Machine-learning estimates, not calculations

With surrogate r2SCAN+rVV10, we obtain for hexagonal NbN (10-11) grown on tetragonal La2BiO2 (103) an ideal work of separation (W_sep) of 2.01 J/m².

Calculations on I-4 Ni3P(110) on P42/mnm TiO2(100) with surrogate r2SCAN+rVV10 (remark: this method failed a lab check: work of separation) yield an ideal work of separation (W_sep) of 0.81 J/m².

Calculations on C2/c NdNbO4(22-1) on P-1 Bi4O7(010) with surrogate r2SCAN+rVV10 yield an ideal work of separation (W_sep) of 0.77 J/m².

With surrogate r2SCAN+rVV10, we obtain for Pm-3m TiRu(111) on P63/mmc Re(10-10) an ideal work of separation (W_sep) of 4.65 J/m².

Calculations on I4/m Nb4N5(100) on C2/m MgV2O6(10-1) with surrogate r2SCAN+rVV10 (remark: this method failed a lab check: work of separation) yield an ideal work of separation (W_sep) of 1.65 J/m².

With surrogate r2SCAN+rVV10, we obtain for cubic PbSe (100) grown on trigonal BaMg2As2 (10-11) an ideal work of separation (W_sep) of 0.78 J/m².

With surrogate r2SCAN+rVV10, we obtain for R-3m HgIn(01-12) on R-3m As(0001) an ideal work of separation (W_sep) of 0.57 J/m².

With surrogate r2SCAN+rVV10, we obtain for orthorhombic IrSi (011) grown on orthorhombic Zn2PN3 (100) (remark: this method failed a lab check: work of separation) an ideal work of separation (W_sep) of 2 J/m².

With surrogate r2SCAN+rVV10, we obtain for cubic Cu (100) grown on cubic HoN (100) (remark: this method failed a lab check: work of separation) an ideal work of separation (W_sep) of 1.76 J/m².

With surrogate r2SCAN+rVV10, we obtain for hexagonal Pd2Si (11-21) grown on orthorhombic YScO3 (110) (remark: this method failed a lab check: work of separation) an ideal work of separation (W_sep) of 1.42 J/m².

Calculations on P4/mbm V3B2(100) on P63/mmc AgAlO2(10-10) with surrogate r2SCAN+rVV10 (remark: this method failed a lab check: work of separation) yield an ideal work of separation (W_sep) of 2.38 J/m².

With surrogate r2SCAN+rVV10, we obtain for cubic KCl (110) grown on monoclinic HgCdO2 (100) an ideal work of separation (W_sep) of 0.62 J/m².

With surrogate r2SCAN+rVV10, we obtain for Pm-3m ScAl3(100) on R3m NiS(11-20) an ideal work of separation (W_sep) of 2.7 J/m².

With surrogate r2SCAN+rVV10, we obtain for cubic Ni (111) grown on W (110) (Im-3m) an ideal work of separation (W_sep) of 5.28 J/m².

Calculations on hexagonal YSi2 (10-11) grown on monoclinic La2Si2O7 (011) with surrogate r2SCAN+rVV10 (remark: this method failed a lab check: work of separation) yield an ideal work of separation (W_sep) of 0.85 J/m².

With surrogate r2SCAN+rVV10, we obtain for cubic NbRh3 (100) grown on tetragonal Mo2N (001) an ideal work of separation (W_sep) of 4.1 J/m².

Calculations on orthorhombic Ta5B6 (010) grown on tetragonal YVO4 (110) with surrogate r2SCAN+rVV10 (remark: this method failed a lab check: work of separation) yield an ideal work of separation (W_sep) of 1.41 J/m².

With surrogate r2SCAN+rVV10, we obtain for LaScO3 (010) (orthorhombic perovskite type) with a Ce (001) overlayer (remark: this method failed a lab check: a work of adhesion's change between two substrates) a separation work of 2.23 J/m².

Calculations on orthorhombic LaFeO3 (100) grown on tetragonal HgCdTe2 (100) [zincblende (110)] with surrogate r2SCAN+rVV10 yield an ideal work of separation (W_sep) of 0.69 J/m².

Calculations on Fd-3m PrMg2(110) on Fm-3m PtIn2(110) with surrogate r2SCAN+rVV10 yield an ideal work of separation (W_sep) of 2.47 J/m².

With surrogate r2SCAN+rVV10, we obtain for orthorhombic NiSi (001) grown on cubic YH2 (111) an ideal work of separation (W_sep) of 2.27 J/m².

With surrogate r2SCAN+rVV10, we obtain for P63/mmc WS2(0001) on P-4m2 AlInAs2(112) [zincblende (110)] an ideal work of separation (W_sep) of 0.23 J/m².

With surrogate r2SCAN+rVV10, we obtain for Cu(001) on SrF2(111) (fluorite structure) (remark: this method failed a lab check: a work of adhesion's change between two substrates) a separation work of 0.49 J/m².

Calculations on tetragonal HfH2 (101) grown on hexagonal NbN (10-10) with surrogate r2SCAN+rVV10 yield an ideal work of separation (W_sep) of 3.37 J/m².

With surrogate r2SCAN+rVV10, we obtain for cubic Cu3Au (111) grown on tetragonal Sn (110) an ideal work of separation (W_sep) of 1.98 J/m².

With surrogate r2SCAN+rVV10, we obtain for cubic TmIn3 (110) grown on tetragonal TaMoN (001) an ideal work of separation (W_sep) of 1.63 J/m².

Calculations on hexagonal NbSe2 (0001) grown on rhombohedral PdCoO2 (01-12) with surrogate r2SCAN+rVV10 yield an ideal work of separation (W_sep) of 0.91 J/m².

With surrogate r2SCAN+rVV10, we obtain for TiO2 (100) (P4_2/mnm) grown on cubic SrO (100) an ideal work of separation (W_sep) of 0.5 J/m².

With surrogate r2SCAN+rVV10, we obtain for NiSi2 (111) (fluorite type) with an Al3Sc (111) overlayer (remark: this method has passed no lab check, and failed one on pairs that react) a separation work of 2.16 J/m².

Calculations on rhombohedral Ti8C5 (0001) grown on cubic Na (111) with surrogate r2SCAN+rVV10 yield an ideal work of separation (W_sep) of 1.37 J/m².

With surrogate r2SCAN+rVV10, we obtain for I4/mcm Ta2Ni(110) on R-3m B13C2(0001) an ideal work of separation (W_sep) of 5.25 J/m².

With surrogate r2SCAN+rVV10, we obtain for YAlO3 (001) (orthorhombic perovskite type) with an Os (0001) overlayer (remark: this method failed a lab check: a work of adhesion's change between two substrates) a separation work of 1.69 J/m².